# Approximate values from a learned model for real and hypothetical materials

Task: estimate the ML-DFT-HSE06 result for the (01-12) surface of NiAsW2O8 in P-3m1 (from the bulk band edges).
Answer: ionization potential 6.52 eV

Task: estimate the ML-DFT-HSE06 result for the (0 1 0) surface plane of BeMgS$_2$ in No. 33 (from the bulk band edges).
Answer: ionization potential 7.06 eV